Estimates for ideal, clean interfaces

film of Ba₂PdF₆(100) on Ba₂CaWO₆(110) | ML-predicted r2SCAN+rVV10 | work of separation 1.34 J/m²
film of SrHg(100) on cubic ZnS(110) | ML-predicted r2SCAN+rVV10 (remark: this method failed a lab check: work of separation) | work of separation 1.18 J/m²
P63/mmc La(0001) on Fd-3m ZrMo2(100) | ML-predicted r2SCAN+rVV10 | work of separation 3.05 J/m²
film of Mo₂N(001) on SrTiN₂(001) | ML-predicted r2SCAN+rVV10 (remark: this method failed a lab check: work of separation) | work of separation 1.23 J/m²
film of Be(0001) on AlP(111)B | ML-predicted r2SCAN+rVV10 (remark: this method failed a lab check: work of separation) | work of separation 1.46 J/m²
film of Nb₂₁S₈(100) on CaGa₂As₂(112̄0) | ML-predicted r2SCAN+rVV10 (remark: this method failed a lab check: work of separation) | work of separation 2.15 J/m²
film of ZrTe₂(0001) on La₃TaO₇(110) | ML-predicted r2SCAN+rVV10 (remark: this method failed a lab check: work of separation) | work of separation 0.56 J/m²
Pm-3m Ni3Si(110) on P-4m2 InGaAs2(100) [zincblende (110)] | ML-predicted r2SCAN+rVV10 (remark: this method failed a lab check: work of separation) | work of separation 3 J/m²
film of SrIn₂O₄(001) on Bi₂MgO₆(110) | ML-predicted r2SCAN+rVV10 | work of separation 1.57 J/m²
P6/mmm YbSi2(10-11) on C2/m Pt3Si(110) | ML-predicted r2SCAN+rVV10 | work of separation 3.09 J/m²
film of BaO(100) on Mg₃Sb₂(0001) | ML-predicted r2SCAN+rVV10 | work of separation 1.16 J/m²
film of monoclinic HfO₂(111̄) on SiC₂N₄(100) | ML-predicted r2SCAN+rVV10 | work of separation 1.58 J/m²